{"formula": "Y3VZn4", "sg": "Pmc21", "xc": "ML-r2SCAN+rVV10", "E_form [eV per atom]": -0.29}
{"formula": "Sn", "sg": "I41/amd, tetragonal", "case": "dilute-limit B incorporation", "xc": "ML-DFT-r2SCAN", "solution enthalpy referenced to the pure solute element [eV]": 2.26}
{"formula": "H20PtC14SeO17", "sg": "P4, tetragonal", "xc": "ML-DFT-HSE06", "predicted bandgap [eV]": 3.21}
{"formula": "Be impurity in Pd at T = 400 K", "xc": "ML-DFT-r2SCAN", "grain boundary segregation free energy [eV]": -0.55}
{"formula": "triclinic HfZrO4(001) [baddeleyite (001)]/cubic BaO(100) heterojunction", "xc": "ML-r2SCAN+rVV10 with HSE06 band edges", "valence band step from BaO to HfZrO4 [eV]": -1.15}
{"formula": "glassy H36N30Ti23C11 (1.959 g/cc)", "xc": "ML-DFT-r2SCAN", "remark": "a learned potential made the glass", "zero-frequency dielectric constant": 13.9}
{"formula": "C26H16F8P2", "sg": "P-1, triclinic", "case": "(1 0 -1) surface plane", "xc": "ML-DFT-r2SCAN", "ionization energy [eV]": 5.94}
{"formula": "hexagonal WB2(0001) grown on cubic SrS(100)", "xc": "ML-r2SCAN+rVV10", "remark": "this method failed a lab check", "ideal work of separation (W_sep) [J m⁻²]": 1.22}
{"formula": "ordered Mg0.5Cd0.5Te", "sg": "P-4m2, tetragonal", "xc": "ML-DFT-r2SCAN", "remark": "without LO-TO splitting", "highest phonon wavenumber at q = 0 (without LO–TO splitting) [cm^-1]": 257}
{"formula": "C6H5O3PSn", "sg": "Cc, monoclinic", "xc": "ML-r2SCAN+rVV10", "electron effective mass m* [m₀]": 3.2}
{"formula": "C2H18Pb8O8Se2", "sg": "P-1, triclinic", "xc": "ML-r2SCAN+rVV10", "E_form [eV per atom]": -0.71}
{"formula": "Mg9Sc15Tl", "sg": "Pmm2, orthorhombic", "case": "(0 0 1) surface plane", "xc": "ML-DFT-r2SCAN", "workfunction [eV]": 3.49}